Values estimated by a neural network (not first-principles results).

* amorphous La41Ba32Zr27 oxynitride with 16% N: ML-r²SCAN+rVV10 (remark: a learned potential made the glass) energy of formation ΔE_f -3.13 eV per atom
* YBi₃Ge₃Se₉S₃(101̄4) surface (R3c), from the bulk band edges: ML-HSE06 valence band maximum below the vacuum level 6.27 eV
* amorphous In46Ga32Zn17Sn5 oxide: ML-r²SCAN+rVV10 (remark: a learned potential made the glass) E 109 GPa
* CdS0.0625Se0.9375/AlSb on InAs(110): ML-HSE06 + spin-orbit coupling (remark: this method failed a lab check) band offset CBM(AlSb) − CBM(CdS₀.₀₆₂₅Se₀.₉₃₇₅) 1.25 eV
* RbZn₂(BO₃)I₂ (R32): ML-r2SCAN ε_inf 2.79
* strontium aluminum oxide (SrAl₂O₄) (P2₁/m), Eu_{Al} center: ML-r²SCAN with HSE06 band edges (remark: further charges may be stable) acceptor level (−/0) above E_v 4.70 eV
* interface between Ti₅Te₄ and GaN(0001̄): ML-r²SCAN with HSE06 band edges (remark: this method failed a lab check) E_c − E_F at the interface 0.56 eV
* foordite SnNb₂O₆(100) on cubic BaSnO₃(100): ML-r²SCAN+rVV10 (remark: this method failed a lab check) work of separation 1.15 J/m2
* Th2CGa (Fd-3m): ML-r²SCAN+rVV10 estimated energy band gap 0.00 eV
* Sr3In(BO3)3 (C2), neutral In vacancy, In-rich: ML-r2SCAN formation energy 8.56 eV
* Ca2SO5 (C2/c): ML-HSE06 ε_inf 2.68
* magnesium zinc indium germanide (Mg₂Zn₂₀InGe) (I4mm): ML-r2SCAN estimated energy band gap 0.00 eV